Calculated results with some random noise added

## monoclinic HfO2 (space group P21/c), nearest-neighbour pair of one F atom in an interstitial position and one Lu atom in place of a host Hf atom
approximate HSE06 results
remark: the host may rearrange around Lu_Hf–F_i(-1); Lu_Hf–F_i can rearrange into a lower defect
-1/-2 thermodynamic level (from VBM): 1.27 eV

## alpha-SnO (space group P4/nmm), F_O-In_Sn pair
approximate HSE06 results
binding energy (positive if they attract) (between neutral defects): 1.7 eV

## bulk 2H-MoS2, Cl_S-H_i complex
approximate HSE06 results
charge-conserving binding energy for Cl_S(0) + H_i(0) → Cl_S–H_i(0): 0.46 eV

## cubic Sc2O3, N at an O site paired with a missing O atom
approximate HSE06 results
remark: at or just beyond a band edge in HSE06
transition level above valence band (-1/-2): 5.67 eV

## α-Al2O3, Ga on Al's site next to Mg on Al's site
approximate HSE06 results
remark: some electrons of Ga_Al–Mg_Al(-3) may be the host's own
ε(-1/-3) referenced to the valence band edge: 7.89 eV

## cubic ZnSe, single In atom replacing Zn as a nearest neighbour of a vacant Zn site
approximate HSE06 results
remark: the host may rearrange around In_Zn–v_Zn(+1)
complex binding energy for total charge +1: -0.14 eV

## MgO (space group Fm-3m), N on O's site next to interstitial H
approximate HSE06 results
remark: N_O–H_i(+4) may not be converged
transition level above valence band (+4/+1): 0.53 eV

## monoclinic ZrO2 (space group P21/c), complex of the O monovacancy and N at a site normally held by O at nearest-neighbour separation
approximate HSE06 results
+4/+1 ionization level above the VBM: 1.05 eV